Estimated by a model fitted to DFT

surrogate r2SCAN+rVV10 predicts that P-6m2 WC(11-20) on I41/amd Sn(110) has a work of separation W_sep of 2.7 J/m2.
surrogate r2SCAN+rVV10 predicts that the NdCd(111) [Pm-3m]/YH2(111) [Fm-3m] interface has a work of separation W_sep of 1.4 J/m2.